A fitted model's guesses (not simulated directly):

ML-r²SCAN+rVV10 gives amorphous Al47B48Si5 oxide (remark: a learned potential made the glass) a Young's modulus (Y) of 81 GPa.

ML-DFT-HSE06 gives Ac3WO6(BO3) (P21212) an ion-clamped dielectric constant of 3.64.

ML-r²SCAN+rVV10 predicts that bilayer NbTe3 (remark: this method failed a lab check) has a work of adhesion of 0.409 J/m^2.

ML-r²SCAN+rVV10 predicts that the (100) surface of NbPdP2 (Pnma) has a work function Φ of 4.97 eV.

ML-r²SCAN+U predicts that AgAuV2O6 (C2/c) (remark: without LO-TO splitting) has a highest Γ-point phonon frequency of 939 cm-1.

ML-DFT-r2SCAN gives HfZn2 (P63/mmc) (remark: without LO-TO splitting) a highest Γ-point phonon frequency of 264 cm-1.

ML-DFT-HSE06 gives Li5InS4 (P21/m) an ion-clamped dielectric constant of 4.16.

ML-DFT-r2SCAN predicts that HfO2 with a largely disordered CaZr metal gate, interfacial oxygen 4.5 nm⁻² (remark: a learned potential made the glass) has a W_sep (unrelaxed) of 3.61 J/m^2.